Rough figures, taken from calculations and perturbed at random

approximate HSE06 run on diamond cubic Si, nearest-neighbour configuration of the N interstitial and Sn at a site normally held by Si finished: binding energy associated with Sn_Si(0) + N_i(0) → Sn_Si–N_i(0) = 0.41 eV
approximate HSE06 run on HfZrO4 in Pc, nearest-neighbor pair of a titanium atom occupying a hafnium site and substitutional magnesium on the hafnium sublattice, an ordered alloy (remark: the host may rearrange around Mg_Hf(0)) finished: stabilization energy of the pair in Mg_Hf(0) + Ti_Hf(0) → Mg_Hf–Ti_Hf(0) = 0.63 eV
approximate HSE06 run on monoclinic HfO2 in P21/c, S on the O sublattice and a single O interstitial side by side (remark: S_O–O_i(+4) has rearranged away from the named sites) finished: pair binding energy (S_O(+4) + O_i(0) → S_O–O_i(+4)) = 3.42 eV
approximate HSE06 run on α-quartz SiO2, vacancy left by a missing Si atom and a single Li interstitial side by side (remark: the host may rearrange around v_Si–Li_i(0)) finished: neutral complex dissociation energy = 5.85 eV
approximate HSE06 run on theta-Al2O3, Mg_Al-N_O complex finished: binding energy (positive if they attract) (Mg_Al(-1) + N_O(0) → Mg_Al–N_O(-1)) = -0.62 eV
approximate HSE06 run on wurtzite AlN, nearest-neighbor pair of an extra, interstitial H atom and B substituting for Al finished: energy gain upon B_Al(0) + H_i(-1) → B_Al–H_i(-1) = 0.45 eV
approximate HSE06 run on wurtzite GaN in P63mc, F_N-Zn_Ga complex finished: neutral complex dissociation energy = 3.36 eV
approximate HSE06 run on C in Fd-3m, complex of a Be_C substitution and Sn on the C site finished: defect-pair binding energy for Be_C(-1) + Sn_C(0) → Be_C–Sn_C(-1) = 1.36 eV
approximate HSE06 run on 4H-SiC, As_Si-V_Si pair (remark: As_Si–v_Si can rearrange into a lower defect; v_Si can rearrange into a lower defect) finished: defect-pair binding energy for As_Si(+1) + v_Si(-3) → As_Si–v_Si(-2) = 1.79 eV
approximate HSE06 run on beta-Si3N4 in P63/m, C at a N site next to substitutional P on the Si sublattice finished: fixed-charge binding energy (q = -2) = -0.11 eV
approximate HSE06 run on β-Ga2O3, C on O's site next to interstitial Li finished: neutral complex dissociation energy = 0.78 eV
approximate HSE06 run on zinc-blende AlAs, H_i-H_i pair finished: E_B (neutral) = 3.04 eV
approximate HSE06 run on B1 MgO, complex of a missing Mg atom and a vacant Mg site (remark: v_Mg–v_Mg(0) can rearrange into a lower defect; the host may rearrange around v_Mg–v_Mg(0)) finished: E_B (neutral) = 0.82 eV
approximate HSE06 run on hexagonal La2O3, first-neighbour pair formed by one Al atom in place of a host La atom and the Al-on-La substitution finished: fixed-charge binding energy (q = 0) = 0.47 eV
approximate HSE06 run on rhombohedral perovskite LaAlO3, N occupying one O site immediately neighbouring the H_i defect finished: binding energy (positive if they attract) (Fermi level at the conduction band's bottom) = -0.04 eV
approximate HSE06 run on quartz-type GeO2, fluorine substituting for oxygen paired with a hydrogen interstitial finished: binding energy (positive if they attract) (between neutral defects) = 2.35 eV